{"compound": "BZr4Fe5", "space_group": "P4/mmm", "method": "ML-r2SCAN meta-GGA", "estimated band gap [eV]": 0.00}